Zn (0001) on wurtzite-type BeO (10−10) / ML-r²SCAN+rVV10 / equilibrium interface separation d_eq: 2.8 angstrom
tetragonal Fe4Bi2Te in I4/mmm / ML-DFT-r2SCAN / R(650 nm): 57 %